These calculated values have been blurred a little, so none is exact

When Ta on the Ni site paired with a Ni vacancy in fluorite-type NiSi2 is calculated with approximate r2SCAN (remark: In r2SCAN the search met a form with two or more host atoms on other elements' sites, 1.7 eV under the path's top), the migration barrier (in all three dimensions) is 3.19 eV.